1. CsThSbTe (R3m), (01-12)-oriented surface: ML-r²SCAN+rVV10 IP 3.70 eV
2. Be2SnO4 (Cmc21), (010) surface: ML-r2SCAN IP 7.33 eV
3. Na4Si3Ag2Se9 (Cmc21), (100) surface: ML-r²SCAN+rVV10 IP 5.37 eV
4. zirconium titanate (C2/c), (010)-oriented surface: ML-r2SCAN IP 8.11 eV
5. Mn2As2S5 (P-3m1), (0001)-oriented surface: ML-r²SCAN+U+rVV10 IP 5.82 eV
6. GdSb3O9 (P21/m), (010)-oriented surface: ML-r2SCAN IP 7.06 eV
7. Pr2TeS2 (Cc), (010) surface: ML-r2SCAN (remark: 4f levels left out) IP 5.18 eV
8. Ag2CdGeS4 (P-42m), (111)-oriented surface: ML-r2SCAN IP 5.78 eV
9. Pt7Hf6SnS28 (R-3), (21-31)-oriented surface: ML-r2SCAN IP 5.90 eV
10. BiCuO2 (R-3m), (01-12) surface: ML-r2SCAN IP 4.28 eV
11. Lu6Sb4Se15 (P-3), (0001)-oriented surface: ML-r²SCAN+rVV10 IP 5.96 eV
12. Ba2ZrTe4 (Pbam), (110)-oriented surface: ML-r²SCAN+rVV10 IP 3.59 eV
13. sodium tetrabromogallate (P21/c), (011)-oriented surface: ML-r2SCAN IP 7.46 eV
14. Li3Si2Au3C5 (P-1), (10-2)-oriented surface: ML-r2SCAN IP 4.25 eV
15. MgMnV4O12 (P-1), (001) surface: ML-r²SCAN+U IP 6.46 eV
16. zinc thiogallate (I-4), (100)-oriented surface: ML-r2SCAN IP 6.51 eV
17. Zn4B2O7 (C2), (001) surface: ML-r2SCAN IP 6.65 eV
18. MgTiGe3S9 (P-1), (011)-oriented surface: ML-r2SCAN IP 6.48 eV
19. KZnMoO4(OH) (C2/c), (21-1)-oriented surface: ML-r²SCAN+rVV10 IP 6.50 eV
20. Mg5ZnN4 (Pmmn), (010) surface: ML-PBEsol IP 3.68 eV
21. chromium dinitride (P63/mmc), (10-11)-oriented surface: ML-r2SCAN IP 4.42 eV
22. CsAgO (I4/mmm), (116)-oriented surface: ML-r2SCAN IP 3.15 eV
23. calcium oxide (Pnma), (010)-oriented surface: ML-r²SCAN+D4 IP 4.05 eV
24. magnesium chromate (Cmcm), (110)-oriented surface: ML-r²SCAN+U IP 8.53 eV
25. Co2(PO4)Cl (C2/c), (100) surface: ML-r²SCAN+U+rVV10 IP 7.20 eV
26. Gd8MnGa7O24 (P21/c), (110)-oriented surface: ML-r2SCAN IP 4.88 eV
27. LaAg3Se3 (R-3), (12-32)-oriented surface: ML-r²SCAN+rVV10 IP 5.13 eV
28. La2Cu2Se3S (P21), (101)-oriented surface: ML-r2SCAN IP 4.90 eV
29. FeSbMoO7 (P-1), (1-11) surface: ML-r²SCAN+U IP 7.68 eV
30. KMgGaP2 (I-4m2), (001)-oriented surface: ML-r²SCAN+rVV10 IP 1.99 eV
31. RaNiFe2O5 (P4/mmm), (001)-oriented surface: ML-r2SCAN IP 2.42 eV
32. tungsten dinitride (P6422), (10-10)-oriented surface: ML-r2SCAN IP 6.10 eV